Machine-learning estimates, not calculations

Task: estimate the ML-estimated hybrid DFT (HSE06) result for Re incorporated on the Mg sublattice neighboring S incorporated on the O sublattice (ReMg–SO) in rock-salt magnesia (remark: shallow levels aren't counted).
Answer: E_CBM - E(+/0) 1.79 eV

Task: estimate the estimated hybrid DFT (HSE06) result for As incorporated on the Y sublattice neighboring an O vacancy (AsY–VO) in cubic yttria (Ia-3, cubic) (remark: shallow levels aren't counted).
Answer: E_CBM - E(-/2-) 1.3 eV

Task: estimate the estimated hybrid DFT (HSE06) result for P incorporated on the O sublattice neighboring Zr incorporated on the La sublattice (PO–ZrLa) in hexagonal lanthana (remark: shallow levels aren't counted).
Answer: E_CBM - E(2+/0) 2.67 eV

Q: What does ML-predicted hybrid DFT (HSE06) give for La incorporated on the Zr sublattice neighboring interstitial O (La(Zr)–O(i)) in ordered Hf0.5Zr0.5O2 (Pc, monoclinic) (alloy in an ordered configuration) (remark: shallow levels aren't counted)?
A: The E_CBM - E(2+/+) is 4.93 eV.

Q: What does ML-estimated hybrid DFT (HSE06) give for Li incorporated on the B sublattice neighboring a B vacancy (LiB–VB) in boron nitride (BN) (F-43m, cubic) (remark: shallow levels aren't counted)?
A: The E_CBM - E(0/-) is 4.19 eV.

Q: What does ML-hybrid DFT (HSE06) give for an O-on-In antisite defect neighboring Sb incorporated on the In sublattice (OIn–SbIn) in c-indium(III) oxide (remark: shallow levels aren't counted)?
A: The E_CBM - E(2+/+) is 1 eV.